At the ML-DFT (r2SCAN) level, BaSn/a-Al2O3, with 2 O/nm² at the interface (remark: a learned potential made the glass; this method failed a lab check) shows a WF_eff of 3.39 eV.
According to ML-DFT (r2SCAN), Co3Nb/a-HfO2 (remark: a learned potential made the glass; this method failed a lab check) has a WF_eff of 4.08 eV.
At the ML-DFT (r2SCAN) level, largely disordered Al/a-ZrO2 (remark: a learned potential made the glass; this method failed a lab check) shows a WF_eff of 3.63 eV.
According to ML-DFT (r2SCAN), crystalline MoScC2 on amorphous ZrO2 (remark: a learned potential made the glass; this method failed a lab check) has a WF_eff of 4.02 eV.
According to ML-DFT (r2SCAN), crystalline TaTiN2/a-HfO2, with 2 O/nm² at the interface (remark: a learned potential made the glass; this method failed a lab check) has a WF_eff of 4.17 eV.
At the ML-DFT (r2SCAN) level, crystalline PtTa/a-ZrO2, with 7 O/nm² at the interface (remark: a learned potential made the glass; this method failed a lab check) shows a WF_eff of 4.56 eV.
According to ML-DFT (r2SCAN), MoOs/a-HfSiO4 (remark: a learned potential made the glass; this method failed a lab check) has a WF_eff of 4.30 eV.
According to ML-DFT (r2SCAN), Lu3Mo/a-ZrO2 (remark: a learned potential made the glass; this method failed a lab check) has a WF_eff of 3.57 eV.